Estimates, from a fitted model

# ML-estimated Debye characteristic temperature [K]; ML-estimated linear coefficient of thermal expansion [10⁻⁶/K]; ML-estimated Young's modulus [gigapascals]; ML-estimated bulk modulus K [gigapascals]; ML-estimated rigidity modulus [GPa]
MnSn: 295 18.6 107 62 42.3
HfPd2: 234 11.1 132 162 46.6
Ba2Mg3Zn: 205 20.0 33.5 23.4 13.5
GaGeTe3: 181 13.7 41.0 35.1 15.9
As₁.₆P₀.₄O₃: 257 30.6 35.3 21.1 14.5
GeHfPd₂: 212 12.7 106 156 38.7
As₈Mn₃V₇: 358 13.3 152 103 61
DyIrMg: 222 11.5 95 98 34.7
DyHgSi4: 327 10.6 118 86 47.4
Ba₂Bi₂Hf₂Mo₄O₂₁: 309 8.0 96 77 36.9
CuKSb: 219 28.8 42.1 29.4 16.4
KP3H6S2Pt14: 203 14.4 100 142 37.2
BiCaHf: 198 13.2 79 59 31.2
TaFe1.17S0.45Te2.55: 188 16.0 55 38.8 22.1
BiPdS: 195 13.2 82 85 29.8
EuAs12Ir4: 300 7.9 173 138 70